| Formula | Symmetry | Functional | Stiffness matrix element C<sub>13</sub> [GPa] |
|---|---|---|---|
| MgZr<sub>4</sub>In<sub>4</sub>Ni<sub>17</sub>Ge<sub>4</sub>Pd | Cmm2, #35 | ML-DFT-r2SCAN | 122 |
| Ta<sub>3</sub>SiSb<sub>2</sub>Ir<sub>5</sub>Pd<sub>9</sub> | Cm, #8 | ML-DFT-r2SCAN | 161 |
| CuNi<sub>4</sub> | Pmn2<sub>1</sub>, #31 | ML-DFT-r2SCAN | 129 |
| Ga<sub>4</sub>Ag<sub>2</sub>Y | I4/mmm, #139 | ML-DFT-r2SCAN | 56 |
| SnInSbS | R3m, #160 | ML-r²SCAN+rVV10 | 20 |
| MnSbS2Br | C2/m | ML-r²SCAN+rVV10 | 23 |
| Zr10Si4Bi2Sb | C2 | ML-DFT-r2SCAN | 67 |
| SnMgAg<sub>2</sub>Te<sub>4</sub> | P-42m, #111 | ML-r²SCAN+rVV10 | 37 |
| Lu<sub>3</sub>Cu<sub>6</sub>Ge<sub>6</sub>TePd<sub>3</sub> | P-1, #2 | ML-DFT-r2SCAN | 85 |
| BaCaPt2Sn2 | P-3m1 | ML-DFT-r2SCAN | 38 |
| Ga<sub>4</sub>AuMg<sub>5</sub> | P4/mmm, #123 | ML-DFT-r2SCAN | 57 |
| Y4Ag2RhAl | R-3m | ML-DFT-r2SCAN | 54 |
| PtRh<sub>5</sub>S<sub>2</sub> | I4/mmm, #139 | ML-DFT-r2SCAN | 71 |
| CrAg<sub>4</sub>Se<sub>8</sub> | R-3m, #166 | ML-DFT-r2SCAN | 36 |
| PdCaBa | P2<sub>1</sub>/m, #11 | ML-DFT-r2SCAN | 13 |
| FeYP<sub>2</sub> | Pnma, #62 | ML-DFT-r2SCAN | 52 |
| AuFe<sub>2</sub>P<sub>3</sub>O<sub>12</sub> | Cccm, #66 | ML-r²SCAN+U | 67 |
| CaHf<sub>5</sub>Zn<sub>5</sub>GeRu | P4/m, #83 | ML-DFT-r2SCAN | 79 |
| VScP | Pnma, #62 | ML-DFT-r2SCAN | 70 |
| Ca2Al9Ga5Cu5 | C2 | ML-DFT-r2SCAN | 47 |
| BaLiAs | P63/mmc | ML-r²SCAN+rVV10 | 18 |
| Sm₃AgGa₃Ge₂ | P6̄m2 | ML-DFT-r2SCAN | 54 |
| CaYCuCoO5 | P4mm | ML-r²SCAN+U and HSE06 | 77 |
| PaPdCsTe<sub>3</sub> | P2<sub>1</sub>/m, #11 | ML-r²SCAN+rVV10 | 16 |